ML estimates for real and hypothetical materials (not first-principles results).

[ML-r²SCAN+rVV10 with HSE06 band edges] Zr(10-10) contact to single-layer GeS (remark: this method failed a lab check): Schottky barrier height for electrons = 1.16 eV
[ML-r²SCAN+U] WSnMnSr2O9 (space group P2_1/c): modulus of rigidity = 90 GPa